{"formula": "As2 Ge6 P6 Se3", "sg": "P31m, No. 157", "xc": "ML-r2SCAN meta-GGA", "electronic permittivity by r2SCAN": 10.2}
{"formula": "AgZnGa2", "sg": "Pmna", "xc": "ML-r2SCAN meta-GGA", "plasma frequency [eV]": 7.69}
{"formula": "Si1 Sr2", "sg": "Pnma, No. 62", "case": "Li atom occupying a Sr lattice site", "xc": "ML-r²SCAN with HSE06 band edges", "remark": "further charges may be stable", "transition level above valence band (+1/0) [eV]": 0.01}
{"formula": "La8Mn3N8", "sg": "C2/m", "xc": "ML-r²SCAN+U", "estimated band gap [eV]": 0.00}
{"formula": "Lu6HfRu2O15", "sg": "P1", "xc": "ML-r2SCAN meta-GGA", "electronic permittivity by r2SCAN": 5.39}
{"formula": "amorphous Si57La30Mg13 oxynitride with 7% N", "xc": "ML-r²SCAN with HSE06's shift", "remark": "a learned potential made the glass; this method failed a lab check", "estimated Tauc gap [eV]": 5.76}
{"formula": "As1 Pd6 Sr2 Zn1", "sg": "C2/m, No. 12", "xc": "ML-r2SCAN meta-GGA", "energy of formation [eV per atom]": -0.62}
{"formula": "Mn8 O48 Pr7 Sb1 Te8", "sg": "P-1, No. 2", "xc": "ML-r²SCAN+U", "bulk modulus [GPa]": 135}